Surrogate-model predictions

Task: estimate the ML-r2SCAN+rVV10 result for P4/mmm FePt(100) on Pmmn Ag3Sn(100).
Answer: work of separation 2.7 J/m²